Estimates for ideal, clean interfaces

## rhombohedral NaNO$_{3}$(0001) deposited on cubic Si(111)
ML-predicted r2SCAN+rVV10 results
work of separation W$_{sep}$: 1.6 J/m^2

## orthorhombic Pb$_{3}$O$_{4}$(110) deposited on 4H-CdBr$_{2}$(0001) [4H polytype]
ML-predicted r2SCAN+rVV10 results
work of separation W$_{sep}$: 0.2 J/m^2

## F-43m AlAs(100) on P4/nmm BiOCl(001)
ML-predicted r2SCAN+rVV10 results
work of separation W$_{sep}$: 0.7 J/m^2

## B1 MgO(100) deposited on β-BaB$_{2}$O$_{4}$(11-20)
ML-predicted r2SCAN+rVV10 results
work of separation W$_{sep}$: 0.8 J/m^2

## cubic RuSi(110) deposited on monoclinic ZnV$_{2}$O$_{6}$(001)
ML-predicted r2SCAN+rVV10 results
work of separation W$_{sep}$: 1.4 J/m^2

## hexagonal LiPd(0001) deposited on inverse perovskite Ti$_{3}$AlN(110)
ML-predicted r2SCAN+rVV10 results
work of separation W$_{sep}$: 4.1 J/m^2

## P63/mmc V2AlC(0001) on F-43m ZnTe(110)
ML-predicted r2SCAN+rVV10 results
remark: this method failed a lab check: work of separation
work of separation W$_{sep}$: 2.3 J/m^2

## hexagonal YB$_{2}$(10-11) deposited on Chevrel-phase Mo$_{3}$Te$_{4}$(10-11)
ML-predicted r2SCAN+rVV10 results
work of separation W$_{sep}$: 1.8 J/m^2

## rutile-type RuO$_{2}$(110) deposited on hexagonal MoTe$_{2}$(0001)
ML-predicted r2SCAN+rVV10 results
remark: this method failed a lab check: work of separation
work of separation W$_{sep}$: 0.5 J/m^2

## Fm-3m YH2(111) on F-43m ScNiBi(110)
ML-predicted r2SCAN+rVV10 results
remark: this method failed a lab check: work of separation
work of separation W$_{sep}$: 1.6 J/m^2

## P-62m SrAs(10-10) on R-3 Ba2BiSbO6(11-20)
ML-predicted r2SCAN+rVV10 results
work of separation W$_{sep}$: 1.6 J/m^2

## hexagonal close-packed Lu(0001) deposited on trigonal CaI$_{2}$(0001)
ML-predicted r2SCAN+rVV10 results
remark: this method failed a lab check: work of separation
work of separation W$_{sep}$: 0.3 J/m^2

## Pnma Ni2Ge(100) on Pnnm Bi2O2S(021)
ML-predicted r2SCAN+rVV10 results
remark: this method failed a lab check: work of separation
work of separation W$_{sep}$: 1.2 J/m^2

## Fm-3m MgO(100) on P63/mmc InSe(0001)
ML-predicted r2SCAN+rVV10 results
work of separation W$_{sep}$: 0.3 J/m^2

## TaN(10-11) [P-6m2] deposited on rock-salt ThGe(100)
ML-predicted r2SCAN+rVV10 results
work of separation W$_{sep}$: 2.8 J/m^2

## Pt3Sn(111) on Y-ended YB2(11−21) (aluminium diboride structure)
ML-predicted r2SCAN+rVV10 results
remark: this method has passed no lab check, and failed one on pairs that react
work of separation W$_{sep}$: 3.1 J/m^2